Estimates, from a fitted model

Columns: ML-estimated band gap [eV]; ML-estimated formation enthalpy [eV/at.]; ML-estimated melting point [K]; ML-estimated highest phonon frequency [cm-1]
K2Cd2.95Be0.05Te4 (potassium cadmium beryllium telluride): 2.24 -0.76 1026 234
Ag5HgSb2CS8: 1.87 -0.17 781 718
TiV2O7 (titanium vanadium oxide): 2.35 -2.61 1414 1009
Zr0.9B0.1S2: 1.87 -1.67 1530 515
BaSc0.8B0.2O2.62: 4.78 -3.49 1947 991
SrSe0.9S0.1O4: 4.94 -1.99 1272 988
Cs3PrCl5.8Br0.2: 6.21 -2.45 1070 250
Hg2CdTe3 (mercury cadmium telluride): 0.24 -0.27 986 155
LiP2 (lithium phosphide) [P21/c]: 1.81 -0.48 980 539
Li2Zn3Ge4O12 [Pnma]: 4.64 -2.02 1407 869
ordered Al0.5Ga0.5Sb: 1.20 -0.25 1034 327
Cu2Zn0.35Cd0.65SnS4: 1.38 -0.54 1212 356
CsSm2Ag3Se5 (cesium samarium silver selenide): 1.72 -1.27 1309 203
ZrWS5: 1.42 -0.98 1233 496
SrSnN2 (strontium tin nitride) [P21/c]: 1.79 -0.56 1688 643
HgRh2Se4 (mercury rhodium selenide): 0.69 -0.44 1304 259
O7P0.02V1.98Yb2: 1.55 -3.12 2125 744
KNb0.1Ta0.9O3 (potassium niobium tantalum oxide): 3.44 -2.93 2010 643
Si0.4Sn0.6O2 [P3121]: 4.76 -2.34 1594 1035
K5NaCoSn3S10: 2.08 -1.03 952 391
Cs0.8Ti0.2SbTeO6: 3.05 -1.66 1385 895
La2NiPS6: 1.64 -1.51 1481 524
Cu2ZnSnS1.6O2.4: 1.36 -1.02 1256 589
CsAl0.62W1.38O6 (cesium aluminum tungsten oxide): 4.09 -2.48 1371 1031